## Ca₂InGaO₅ (Cmc2₁)
ML-r2SCAN results
ε(0): 14.0

## C₂H₄AgN₅O₅ (Cc), Oᵢ
ML-HSE06 results
remark: further charges may be stable
(+/0) level relative to the valence band maximum: 0.55 eV

## Pt3Al7 (Im-3m)
ML-r2SCAN results
remark: without LO-TO splitting
top zone-centre optical mode: 382 cm-1

## YScIn (P6̄2m), In/Sc site exchange, charge: 0
ML-r2SCAN results
formation energy of a close antisite pair: 1.64 eV